| formula | symmetry | functional | electron effective mass [m_0] |
|---|---|---|---|
| ZnNiCo<sub>4</sub>O<sub>8</sub> | R3m | ML-r2SCAN+U | 1.22 |
| B11H9BrN2O2 | P-1 | ML-r2SCAN+rVV10 | 6.0 |
| TbSeBr | Ima2 | ML-r2SCAN+rVV10 | 0.77 |
| KOS<sub>3</sub> | C2 | ML-r2SCAN+rVV10 | 1.31 |
| Rb<sub>3</sub>NaPdO<sub>4</sub> | C2/c | ML-r2SCAN | 19.9 |
| Tc<sub>3</sub>Se<sub>4</sub>I | P2<sub>1</sub>/c | ML-r2SCAN+rVV10 | 2.04 |
| Ba<sub>3</sub>TaAs<sub>3</sub>O | Pnma | ML-r2SCAN+rVV10 | 0.86 |
| K2GaGe4O10(OH) | P21/m | ML-r2SCAN | 0.43 |
| NaGaO2 | P63/mmc | ML-r2SCAN | 0.33 |
| GeV2O6 | Cm | ML-r2SCAN+U | 4.0 |
| CsN<sub>3</sub> | I4/mcm | ML-r2SCAN | 1.01 |
| C<sub>16</sub>H<sub>8</sub>S<sub>3</sub> | Pmn2<sub>1</sub> | ML-r2SCAN+rVV10 | 4.2 |
| Ra2AcBiO6 | R-3 | ML-r2SCAN | 0.48 |
| Na2Si3NiSnP6 | P21/c | ML-r2SCAN | 0.70 |
| C<sub>9</sub>H<sub>8</sub>Br<sub>2</sub>O<sub>3</sub> | P2<sub>1</sub> | ML-r2SCAN+rVV10 | 6.1 |
| SrCuP<sub>2</sub>O<sub>7</sub> | Pnma | ML-r2SCAN | 16.9 |
| Zn<sub>2</sub>AlSbN<sub>4</sub> | Pmn2<sub>1</sub> | ML-r2SCAN | 0.201 |
| Mg3AgSb3 | P21 | ML-r2SCAN+rVV10 | 0.31 |
| LaLiTe<sub>2</sub> | P3m1 | ML-r2SCAN+rVV10 | 0.72 |
| Sr<sub>2</sub>(Se<sub>2</sub>O<sub>5</sub>)(SeO<sub>3</sub>) | P-1 | ML-r2SCAN | 3.4 |
| PbNSbH<sub>6</sub>Br<sub>3</sub> | Pm | ML-r2SCAN+rVV10 | 0.37 |
| NiPt(AsO<sub>4</sub>)<sub>2</sub> | Pmn2<sub>1</sub> | ML-r2SCAN+U | 0.84 |
| C<sub>13</sub>H<sub>8</sub>Br<sub>2</sub>O | Ccc2 | ML-r2SCAN | 5.0 |
| Na<sub>2</sub>PuTl<sub>6</sub>Pb<sub>2</sub>S<sub>8</sub> | P2/c | ML-r2SCAN+rVV10 | 6.7 |
| Eu<sub>2</sub>SiSe<sub>4</sub> | P2<sub>1</sub>/m | ML-r2SCAN+rVV10 | 0.60 |
| Mg<sub>4</sub>TiIrO<sub>8</sub> | P222<sub>1</sub> | ML-r2SCAN | 10.3 |
| Fr<sub>9</sub>Mg<sub>3</sub>Hg<sub>8</sub>Ge<sub>2</sub>F<sub>39</sub> | P-1 | ML-r2SCAN | 0.62 |
| CuZnAlTe<sub>3</sub> | Cm | ML-r2SCAN+rVV10 | 0.229 |
| AgCoTiS4 | I212121 | ML-r2SCAN | 0.72 |
| SrPuCl<sub>6</sub> | R-3 | ML-r2SCAN+U+rVV10 | 25.3 |
| trigonal RbLi2AcSb2 | P-3m1 | ML-r2SCAN+rVV10 | 0.59 |
| Mg<sub>3</sub>SbP | Cmcm | ML-r2SCAN+rVV10 | 0.32 |